# Learned estimates of DFT results for real and hypothetical materials (not calculations)

Q: What does ML-r²SCAN+rVV10 give for a Ta(110) coating on monoclinic tungsten trioxide-structured WO3(−101)?
A: The interfacial spacing d is 1.0 angstrom.

Q: What does ML-r²SCAN+rVV10 give for In(101) on Ta-ended TaB2(0001) (aluminium diboride structure)?
A: The interfacial spacing d is 2.4 angstrom.

Q: What does ML-r²SCAN+rVV10 give for a Cr(110) coating on Si-terminated FeSi-structured CoSi(111)?
A: The interfacial spacing d is 1.6 angstrom.

Task: estimate the ML-r²SCAN+rVV10 result for a La(001) coating on Mo-terminated A15-structured Mo3Si(110).
Answer: interfacial spacing d 2.0 angstrom